Crystal, Symmetry, Case, Theory, Remark, Ionization potential (IP) [eV]
KSmP2S7, P21/c, (010) surface, ML-r2SCAN meta-GGA, 4f levels left out, 5.71
SrPb2NdAlTi3O12(110) slab, No. 15, -, ML-r²SCAN+rVV10, 4f levels left out, 5.69
C10H16N2O8Pd(100) slab, No. 1, -, ML-r²SCAN+rVV10, -, 5.58
SnSi23O48, C2, (001) surface, ML-r²SCAN+U, -, 7.68
strontium iron oxide (SrFeO2), No. 198, (110) slab, ML-r2SCAN meta-GGA, -, 3.26
CdTeS2, P21/c, (120) surface, ML-r²SCAN+rVV10, -, 5.44
cesium tin oxide (Cs2SnO2), No. 2, (100) slab, ML-r²SCAN+rVV10, -, 2.72
Sc3Si4Te12As(0001) slab, No. 162, -, ML-r2SCAN meta-GGA, -, 5.60
platinum vanadium oxide (PtV2O7), No. 205, (100) slab, ML-r2SCAN meta-GGA, -, 7.91
Ag3Mo3O9(PO4), No. 2, (01-1) slab, ML-r2SCAN meta-GGA, -, 6.68
Zn4PS2Br(102) slab, No. 82, -, ML-r2SCAN meta-GGA, -, 5.96
CsKTeO3(01-11) slab, No. 164, -, ML-r2SCAN meta-GGA, -, 4.60
ordered HfTeSe2.4S1.6(10-11) slab, No. 155, -, ML-r2SCAN meta-GGA, -, 5.63
IN(121) slab, No. 84, -, ML-r2SCAN meta-GGA, -, 5.96
InOBr(010) slab, No. 31, -, ML-r²SCAN+rVV10, -, 7.38
orthorhombic Cd2SnO4(010) slab, -, -, ML-r2SCAN meta-GGA, -, 6.06
BaTa2O6, P4/m, (001) surface, ML-r2SCAN meta-GGA, -, 5.85
radium tantalum fluoride (RaTaF5), No. 15, (100) slab, ML-r2SCAN meta-GGA, -, 3.48
thallium aluminum fluoride (TlAl2F9), No. 165, (01-12) slab, ML-r2SCAN meta-GGA, -, 9.83
InGa2N3, Cmc21, (010) surface, ML-DFT-LDA, -, 5.68
LiOCN(011) slab, No. 62, -, ML-r²SCAN+rVV10, -, 6.53
Cs2Hg2Te2S(001) slab, No. 12, -, ML-r²SCAN+rVV10, -, 3.91
sodium silver ruthenium oxide (NaAgRuO4), No. 62, (001) slab, ML-r²SCAN+U, -, 5.54
LiCu2AsS4(001) slab, No. 121, -, ML-r2SCAN meta-GGA, -, 5.22